Rough figures, taken from calculations and perturbed at random

β-SiC, B on C's site next to a vacancy of Si by approximate HSE06 (remark: B_C–v_Si(0) can rearrange into a lower defect; B_C–v_Si(-1) can rearrange into a lower defect) -> 0/-1 thermodynamic level (from VBM) 1.83 eV
hexagonal La2O3, N on O's site next to Y on La's site by approximate HSE06 -> binding energy (positive if they attract) (between neutral defects) 0.06 eV
wurtzite GaN, complex of Al at a Ga site and Li at a Ga site by approximate HSE06 -> binding energy of the neutral pair 0.19 eV
Al2O3, Ni interstitial in the 0 charge state, corundum by approximate HSE06 -> activation energy for migration (in all three dimensions) 1.39 eV
B1 MgO, Sc atom occupying a Mg site paired with an O vacancy by approximate HSE06 -> neutral complex dissociation energy 0.8 eV
α-quartz SiO2, complex of substitutional Ge on the Si sublattice and interstitial Cu by approximate HSE06 -> depth of the +2/+1 level below the CBM 6.45 eV
TaC (Fm-3m), vacancy-mediated manganese diffusion, rock-salt, on Ta's site, paired with a vacancy of Ta by approximate r2SCAN (remark: The lowest form has the vacancy as far from the guest as the definition allows, so they may repel, and be kept together only by the definition) -> migration barrier (in all three dimensions) 4.59 eV
Si3N4, Pt_int [0], β-phase by approximate r2SCAN -> energy barrier for diffusion (excluding formation) (along [0 0 1]) 0.75 eV
molybdenite (MoS2) (P63/mmc), oxygen replacing a sulfur atom next to a vacancy on the molybdenum site by approximate HSE06 -> E(-1/-2) − E_VBM 1.2 eV
monoclinic HfO2 (P21/c), nearest-neighbor pair of an oxygen atom at an interstitial site and tungsten replacing a hafnium atom by approximate HSE06 (remark: W_Hf–O_i(-2) is lower with its parts further apart) -> energy of the -1/-2 transition below the conduction band bottom 1.44 eV
Hf0.5Zr0.5O2 in hafnia's polar orthorhombic form, with Hf and Zr in alternate (001) planes, La-on-Hf substitution with the H interstitial as its nearest neighbour by approximate HSE06 -> binding energy of the -2 complex 0.71 eV
zircon-type HfSiO4, F_O-H_i pair by approximate HSE06 (remark: the host may rearrange around F_O–H_i(-2)) -> 0/-2 ionization level above the VBM 6.34 eV
silicon, Sb_Si-Sb_Si complex by approximate HSE06 -> transition level above valence band (+1/0) 1.31 eV
InP (F-43m), migration of interstitial Ga, zinc-blende, charge +1 by approximate HSE06 -> migration enthalpy (in all three dimensions) 1.2 eV
rutile GeO2, O vacancy beside a vacancy on the Ge site by approximate HSE06 (remark: the host may rearrange around v_Ge–v_O(+1); v_Ge–v_O can rearrange into a lower defect) -> transition level above valence band (+1/-1) 0.91 eV
ZnSe, Li atom at an interstitial site [+1], zinc-blende by approximate r2SCAN -> hopping barrier for long-range diffusion (in all three dimensions) 0.18 eV
cubic GaP, vacancy on the P site beside a Zn_Ga substitution by approximate HSE06 (remark: v_P(-3) can rearrange into a lower defect; v_P can rearrange into a lower defect; a lower state of v_P(-3) may be missing) -> pair binding energy for a Fermi level at the conduction band's bottom -0.26 eV
beta-Ga2O3 (C2/m), C_O-Hf_Ga complex by approximate HSE06 (remark: the host may rearrange around C_O–Hf_Ga(+2)) -> +2/+1 level, VBM-referenced 1.87 eV
wurtzite AlN, C on N's site next to Zr on Al's site by approximate HSE06 (remark: at or just beyond a band edge in HSE06) -> energy of the -1/-2 transition above the valence band top 6.1 eV
GaAs (F-43m), interstitial P diffusion, zinc-blende, charge -1 by approximate HSE06 -> kinetic barrier to long-range diffusion (in all three dimensions) 0.51 eV
cubic Sc2O3 (Ia-3), complex of the V_O defect and substitutional Si on the Sc site at nearest-neighbour separation by approximate HSE06 -> transition level above valence band (+1/-1) 4.46 eV
zinc-blende CdTe, empty Cd lattice site and the Te vacancy on neighbouring sites by approximate HSE06 -> complex binding energy, v_Cd(0) + v_Te(+2) → v_Cd–v_Te(+2) 0.64 eV
Ge, Ta interstitial [+2], diamond-cubic, unpaired electrons: 3 by approximate r2SCAN -> long-range migration barrier (in all three dimensions) 0.64 eV
CaF2 (Fm-3m), O in place of one F atom beside substitutional O on the F sublattice by approximate HSE06 -> +1/0 charge-state transition energy above the VBM 4.14 eV